Estimates, from a fitted model

It is known that Ho2 O7 Zr2 has an ML-estimated elastic constant C44 of 98 GPa. It is known that Ga0.005Mo0.995O3 has an ML-estimated band gap of 2.38 eV. It is known that Sm3HoN4 has an ML-estimated bulk modulus B of 122 GPa. It is known that Ba3Sn2S5 has an ML-estimated minimum direct gap of 2.3 electron volts.